Machine-learning estimates for materials that may not exist (not simulated directly).

At the ML-r2SCAN+rVV10 with HSE06 band edges level, ML MoSe₂ in contact with VTe₂ (remark: this method failed a lab check) shows an electron barrier height of 1.0 eV. At the ML-r2SCAN+rVV10 with HSE06 band edges level, ML InSe in contact with As(011̄2) (remark: this method failed a lab check) shows an electron barrier height of 0.4 eV. According to ML-r2SCAN+rVV10 with HSE06 band edges, ML WSe₂ in contact with Y(101̄0) (remark: this method failed a lab check) has an electron barrier height of 0.8 eV. According to ML-r2SCAN+rVV10 with HSE06 band edges, ML GaSe in contact with PtTe (remark: this method failed a lab check) has an electron barrier height of 1.4 eV.